ML-DFT-r2SCAN predicts that Co16In15B (Fm-3m, #225) has a shear modulus G of 56 GPa. ML-r2SCAN+rVV10 predicts that the (0001) surface of Ce2Fe2I (P63/mmc) has a surface energy γ of 0.48 J m⁻². ML-RPBE gives the Dy3PbB (111) surface (Pm-3m, #221) an E_ads of CO (RPBE) of -2.06 eV. ML-r2SCAN+rVV10 gives bilayer PbAsS3 (remark: this method failed a lab check) a work of separation of 0.307 J m⁻².